Approximate values from a learned model for possibly hypothetical materials

BeNbTe2 (P2_1/c) was studied in ML-r2SCAN+rVV10, where its density of states at the Fermi level equals 0.315 per eV per atom. Within ML-r²SCAN, BaIrCuLa (R3m) is found to have a density of states at the Fermi level of 0.78 per eV per atom. Cr4AuIrC2 (P-6m2) was studied in ML-r²SCAN, where its density of states at the Fermi level equals 0.516 per eV per atom. WGeTe4 (P2/m) was studied in ML-r2SCAN+rVV10, where its density of states at the Fermi level equals 0.298 per eV per atom. Within ML-r²SCAN, Zr3Ti6PtC6 (P4/mmm) is found to have a density of states at the Fermi level of 0.381 per eV per atom. VPd2Pt4 (C2/m) was studied in ML-r²SCAN, where its density of states at the Fermi level equals 0.94 per eV per atom. Within ML-r2SCAN+rVV10, Sr2HfBiSb (Pmmn) is found to have a density of states at the Fermi level of 0.377 per eV per atom. Within ML-r²SCAN, Sc2Ni2Sn (P4/mbm) is found to have a density of states at the Fermi level of 0.606 per eV per atom.